# Surrogate-model predictions for possibly hypothetical materials

cubic magnesium nitride, Li interstitial (Liᵢ) by ML-r2SCAN with HSE06 band edges (remark: further charges may be stable) → transition level above valence band (+1/0) 2.71 eV